Estimated by a model fitted to DFT

estimated DFT-HSE06 gives the (F_P–Te_P) defect complex in 3C-GaP (remark: shallow levels aren't counted) a transition level (1−/1+) below E_c of 0.6 eV.
ML-estimated DFT-HSE06 gives a vacancy of W next to interstitial Li in 2H-WSe2 (space group P63/mmc) (remark: shallow levels aren't counted) an acceptor level (1−/0) below E_c of 1.02 eV.
ML-predicted DFT-HSE06 predicts that the (N_O–Cu_i) defect complex in cubic CeO2 (remark: shallow levels aren't counted) has a donor level (0/1+) below E_c of 1.54 eV.
estimated DFT-HSE06 predicts that Ta on Hf's site next to Zr on Hf's site in HfSiO4 (space group I41/amd) (remark: shallow levels aren't counted) has a donor level (0/1+) below E_c of 2.44 eV.